Machine-learning estimates, not calculations

ML-estimated r2SCAN+rVV10 gives P4/mmm TiAl(001) on Pm-3m TmTl(111) a work of separation of 2.8 J/m².

ML-estimated r2SCAN+rVV10 gives the γ-Ni (110)/tetragonal TiAlN<sub>2</sub> (110) [rock salt (100)] interface a work of separation of 2.7 J/m².

ML-estimated r2SCAN+rVV10 predicts that a film of Ca (001) on ZrSiO<sub>4</sub> (101) (remark: this method failed a lab check: a work of adhesion's change between two substrates) has a work of separation of 1.7 J/m².

ML-estimated r2SCAN+rVV10 gives P6/mmm NbAu2(10-10) on I-4 ZnIn2Te4(100) (remark: this method failed a lab check: work of separation) a work of separation of 1.9 J/m².

ML-estimated r2SCAN+rVV10 gives the Cu3Au-type NbIr<sub>3</sub> (100)/orthorhombic Pd<sub>3</sub>S (001) interface a work of separation of 3.9 J/m².

ML-estimated r2SCAN+rVV10 gives the tetragonal AgAlSe<sub>2</sub> (101)/cubic CuI (100) interface a work of separation of 0.4 J/m².

ML-estimated r2SCAN+rVV10 predicts that the orthorhombic CsCuO (100)/CaFe2O4-type SrY<sub>2</sub>O<sub>4</sub> (001) interface has a work of separation of 0.8 J/m².

ML-estimated r2SCAN+rVV10 predicts that the CsCl-type VTc (111)/hexagonal MnTe (0001) interface (remark: this method failed a lab check: work of separation) has a work of separation of 2.3 J/m².

ML-estimated r2SCAN+rVV10 predicts that the hexagonal Ho (0001)/hexagonal MoS<sub>2</sub> (0001) interface (remark: this method failed a lab check: work of separation) has a work of separation of 1.8 J/m².

ML-estimated r2SCAN+rVV10 predicts that Pm-3m ScAl3(110) on R-3m Ba2NF(01-12) (remark: this method failed a lab check: work of separation) has a work of separation of 0.5 J/m².

ML-estimated r2SCAN+rVV10 gives the hexagonal Tc (0001)/tetragonal BaNb<sub>7</sub>O<sub>9</sub> (001) interface a work of separation of 1.8 J/m².

ML-estimated r2SCAN+rVV10 gives the orthorhombic Cr<sub>3</sub>C<sub>2</sub> (100)/cubic GaP (110) interface (remark: this method failed a lab check: work of separation) a work of separation of 2.8 J/m².

ML-estimated r2SCAN+rVV10 predicts that the TiAl3-type NbGa<sub>3</sub> (001)/A15 W (100) interface has a work of separation of 4.7 J/m².

ML-estimated r2SCAN+rVV10 predicts that the cubic LuS (100)/cubic LuRh<sub>2</sub> (100) interface has a work of separation of 2.7 J/m².

ML-estimated r2SCAN+rVV10 predicts that the rhombohedral Pd<sub>20</sub>Te<sub>7</sub> (01-12)/rhombohedral Ni<sub>3</sub>S<sub>2</sub> (01-12) interface has a work of separation of 2.1 J/m².

ML-estimated r2SCAN+rVV10 predicts that the rhombohedral RbSmO<sub>2</sub> (10-14)/orthorhombic Ba<sub>2</sub>ZnBi<sub>2</sub> (110) interface has a work of separation of 0.6 J/m².